A fitted model's guesses for real and hypothetical materials:

monolayer MoSi2N4/RuO2(110); ML-r²SCAN+rVV10; unrelaxed work of separation W_sep: 0.39 J m-2
amorphous Hf47Si36Ge13Ti4 oxide; ML-r²SCAN+rVV10 (remark: a learned potential made the glass); E_form: -3.14 eV/atom
Zr3AlC in Pm-3m; ML-r²SCAN+rVV10; bulk modulus B: 144 GPa
Hf0.8Ti0.1Y0.1Ox glass; ML-DFT-r2SCAN (remark: a learned potential made the glass); static dielectric constant: 20.0
Mg2La on AlGaN2(10-10); ML-r²SCAN with HSE06 band edges (remark: this method failed a lab check); φ_Bn: 1.69 eV
cubic Mg3Au4Sn (310) surface in #229; ML-DFT-r2SCAN; energy of hydrogen adsorption with the regularized-restored SCAN (r²SCAN) functional: 0.01 eV
ZrSi deposited on amorphous HfO2, interfacial oxygen 7 nm⁻²; ML-DFT-r2SCAN (remark: a learned potential made the glass; this method failed a lab check); WF_eff: 3.78 eV
orthorhombic LaCoAg in #51; ML-DFT-r2SCAN; predicted band gap E_g: 0.00 eV
orthorhombic Y2Zn2O5 in #33, interstitial Zn diffusion, ion charge: 2, path: the easiest; ML-r²SCAN on a learned potential's paths; diffusion barrier: 0.53 eV
V6MnRu5 in Immm, V and Mn on each other's sites, charge: 0; ML-DFT-r2SCAN; energy required to interchange two atoms on nearby lattice sites: -0.13 eV
hexagonal RbLi(NH2)2 in #180; ML-DFT-r2SCAN; static ε_r: 7.9
amorphous Si82Ga14Mg4 oxynitride with 36% N; ML-r²SCAN+rVV10 (remark: a learned potential made the glass); Young modulus: 127 GPa